Predictions of a model fitted to DFT for materials that may not exist:

YbSi2Ta8 (Cc) by ML-HSE06 → estimated E_gap 0.00 eV
Mg2NiCr3S8 (R-3m) by ML-r²SCAN+rVV10 → αV/3 at 300 K 7.2 ppm/K
a-La2O3–SiO2–Al2O3–ZrO2 (53.2 mol% La2O3, 33.9 mol% SiO2, 8.1 mol% Al2O3, 4.8 mol% ZrO2) by ML-r²SCAN+rVV10 (remark: a learned potential made the glass) → Young's modulus (Y) 82 GPa
amorphous Sb63Ti37 oxide by an ML model of a learned potential → dens. 4.40 g/cm^3
rutile-type SnO2(100)/Pd(001) interface by ML-r²SCAN+rVV10 with HSE06 band edges → Schottky barrier to the conduction band 0.02 eV
AuAl31As31I (R3m), (01-18) surface by ML-r2SCAN → ionization potential 5.39 eV
Fe56Ti28B16 metallic glass by ML-r2SCAN (remark: a learned potential made the glass) → dens. 6.38 g/cm^3
β-Al0.75In0.25GaO3/β-Al0.5In0.25Ga1.25O3 heterojunction (substrate: β-Ga2O3(010)) by an ML model of a dielectric-dependent hybrid+SOC (remark: this method failed a lab check) → CBM of the second layer relative to the first layer -0.29 eV
Cr3Co6MnH10 (Amm2) by ML-r2SCAN → bulk elastic modulus 148 GPa
Ag5VSe4Br2 (Amm2) by ML-r2SCAN → electron effective mass 1.07 m_e
Ba6Y3Cu9O20 (P-1) by ML-r2SCAN → ΔHf -2.07 eV/atom
BaZnSb2O5 (P-1) by ML-HSE06 → ΔHf -1.74 eV/atom
Sn4TeSe3 (R3m) by ML-r²SCANh → estimated E_gap 0.38 eV
a-Te52Ge35Se13 by ML-r²SCAN+rVV10 (remark: a learned potential made the glass) → formation energy per atom (E_form) 0.01 eV/atom
monolayer MoSSe (Se side down) on TiSe2 by ML-r²SCAN+rVV10 with HSE06 band edges (remark: this method failed a lab check) → Schottky barrier to the conduction band 1.67 eV
bilayer ZrNi2Te3 by ML-r²SCAN+rVV10 (remark: this method failed a lab check) → work of separation 0.363 J/m2